Rough figures, taken from calculations and perturbed at random

fluorite-type CoSi<sub>2</sub>, vacancy-mediated vanadium diffusion on the cobalt sublattice by approximate r²SCAN (remark: The search reached its limit of time before it had tried every likely hop, so a lower path is likelier than usual) → 3D migration barrier 2.72 eV
Hf0.5Zr0.5O2 in hafnia's polar orthorhombic form, with Hf and Zr in alternate (001) planes, Al on Hf's site next to Y on Zr's site by approximate HSE06 → binding energy of the pair in charge state -2 0.12 eV
zinc-blende GaAs, Cu atom occupying a Ga site beside Be in place of one Ga atom by approximate HSE06 → complex binding energy, Be_Ga(-1) + Cu_Ga(0) + h⁺ → Be_Ga–Cu_Ga(0) -0.28 eV
Si2N2O (Cmc21), interstitially diffusing Zn in charge state +2, orthorhombic by approximate r2SCAN → kinetic barrier to long-range diffusion (along [0 0 1]) 0.83 eV
fluorite CaF2, complex of La occupying one Ca site and the F interstitial at nearest-neighbour separation by approximate HSE06 → pair binding energy for a Fermi level at mid-gap 1.19 eV
monoclinic ZrO2, Ca on the Zr sublattice paired with the Ta_Zr substitutional defect at nearest-neighbour distance by approximate HSE06 → transition level above valence band (-1/-2) 5.07 eV
bixbyite In2O3, one Mo atom in place of a host In atom as a nearest neighbour of Zn substituting for In by approximate HSE06 (remark: at or just beyond a band edge in HSE06) → charge transition level (+1/0) below the conduction band minimum 0.02 eV
w-AlN, one S atom in place of a host N atom and substitutional C on the N site on neighbouring sites by approximate HSE06 → reaction energy gain for C_N(+1) + S_N(+1) → C_N–S_N(+2) -0.01 eV
4H-SiC, B on Si's site next to P on Si's site by approximate HSE06 → binding energy when E_F lies at the valence band's top 0.09 eV
zinc-blende AlAs, one H atom in an interstitial position in the first coordination shell of C at a site normally held by As by approximate HSE06 → reaction energy gain for C_As(-1) + H_i(+1) → C_As–H_i(0) 1.3 eV
hexagonal La2O3 (P-3m1), Si on La's site next to Sr on La's site by approximate HSE06 → binding energy of the 0 complex 0.34 eV
diamond (C), complex of a Sn atom occupying a C site and a H atom at an interstitial site by approximate HSE06 → transition level below conduction band (+1/0) 2.58 eV
h-BN (P63/mmc), single C atom replacing B immediately neighbouring one C atom in place of a host N atom by approximate HSE06 → binding energy of the complex formed via C_B(0) + C_N(-1) → C_B–C_N(-1) 0.66 eV
monoclinic HfO2, substitutional Sc on the Hf site and the F interstitial on neighbouring sites by approximate HSE06 (remark: Sc_Hf–F_i(0) can rearrange into a lower defect; the host may rearrange around Sc_Hf–F_i(0); the host may rearrange around Sc_Hf–F_i(-1); Sc_Hf–F_i can rearrange into a lower defect) → position of the 0/-1 level above the VBM 1.26 eV
zinc-blende ZnTe, first-neighbour pair formed by the Cl-on-Te substitution and an interstitial H atom by approximate HSE06 (remark: the host may rearrange around Cl_Te–H_i(-2); at or just beyond a band edge in HSE06) → distance of the 0/-2 level below the conduction band -0.26 eV
GaSb (F-43m), Ca_i in the +2 charge state, zinc-blende by approximate HSE06 → migration barrier (in all three dimensions) 1.24 eV